Output of a DFT surrogate for real and hypothetical materials (not first-principles results):

Ag1 Al15 Mn2 Pd9 in P42/mmc by ML-DFT (r2SCAN) => minimum principal-axis bare plasma energy ħω_p,min 3.7 eV
In4Ni5Ce in P4/nmm by ML-DFT (r2SCAN) => minimum principal-axis bare plasma energy ħω_p,min 3.1 eV
Sb1 Sn1 Y3 in Cmmm by ML-r²SCAN+rVV10 => minimum principal-axis bare plasma energy ħω_p,min 1.5 eV
Al6 Cu4 Ni1 Rh1 in Immm by ML-DFT (r2SCAN) => minimum principal-axis bare plasma energy ħω_p,min 5.1 eV
CaBa2Ir9 in R-3m by ML-DFT (r2SCAN) => minimum principal-axis bare plasma energy ħω_p,min 2.4 eV
Cu4 Mg4 Pt4 Sn5 in P4mm by ML-DFT (r2SCAN) => minimum principal-axis bare plasma energy ħω_p,min 4.8 eV
C3 Sn2 Ti5 in R-3m by ML-DFT (r2SCAN) => minimum principal-axis bare plasma energy ħω_p,min 2.5 eV
Ta3 Ti1 W3 in P21/m by ML-DFT (r2SCAN) => minimum principal-axis bare plasma energy ħω_p,min 4.5 eV